# Machine-learning estimates for materials that may not exist (not simulated directly)

According to ML-HSEsol, Sr₂Li₁₄Mg₃S₁₂ (space group Cc) has a static dielectric constant of 10.0. According to ML-r2SCAN and r2SCAN+rVV10, Cs₄Pb₂I₉Br₃ (space group Cmc2₁) has a static dielectric constant of 11.2. According to ML-r2SCAN, Ra₂WCrO₈ (space group P2₁) has a static dielectric constant of 10.0. According to ML-r2SCAN, La₃YO₆ (space group Ia-3) has a static dielectric constant of 16.4. At the ML-r2SCAN level, NbAl₇ZnO₁₃ (space group P-1) shows a static dielectric constant of 11.8. According to ML-r2SCAN+U and HSE06, NbV₂O₆ (space group P1) has a static dielectric constant of 18.3. According to ML-r2SCAN, La₃Hf₄Fe₅O₁₈ (space group Pm) has a static dielectric constant of 26.5. At the ML-r2SCAN level, La₂BrClO₂ (space group P4/nmm) shows a static dielectric constant of 15.4. At the ML-r2SCAN+U, with HSE06's ε∞ level, Ag₂ZnMnO₄ (space group P2/c) shows a static dielectric constant of 11.9. At the ML-r2SCANh level, ZnS2O6·6H2O (space group P-1) shows a static dielectric constant of 5.45. At the ML-r2SCAN and HSE06 level, Sr₃Fe₃N₅ (space group P-1) shows a static dielectric constant of 17.6. According to ML-r2SCAN, Rb₃CrH₆ (space group Fm-3m) has a static dielectric constant of 7.0. At the ML-r2SCAN+rVV10 and HSE06 level, Rb3Pu2NpSn3Te6S3 (space group Pmc21) shows a static dielectric constant of 22.1. According to ML-r2SCAN, KAlO₂ (space group R-3m) has a static dielectric constant of 9.7. According to ML-r2SCAN, AgTiNbO₅ (space group P2₁/m) has a static dielectric constant of 26.9. According to ML-r2SCAN and r2SCAN+rVV10, ZnGa₂HfS₆ (space group C2/m) has a static dielectric constant of 14.8. According to ML-r2SCAN, C₁₃H₁₆FNO (space group P2₁) has a static dielectric constant of 3.62. At the ML-r2SCAN level, Sr₄Sn₃O₁₀ (space group Cmce) shows a static dielectric constant of 22.1. According to ML-r2SCAN, Li₂CdSiS₄ (space group Pmn2₁) has a static dielectric constant of 7.3. At the ML-r2SCAN and r2SCAN+rVV10 level, PSeS (space group P2₁) shows a static dielectric constant of 6.6. According to ML-r2SCAN, NdLuF6 (space group Pmc21) has a static dielectric constant of 10.3. According to ML-r2SCAN, KHoS₂ (space group R-3m) has a static dielectric constant of 11.1. According to ML-r2SCAN, TlAgMg₂S₄ (space group I-42m) has a static dielectric constant of 8.9. According to ML-PBEsol, Y₄Ti₃O₁₂ (space group R-3) has a static dielectric constant of 58.8.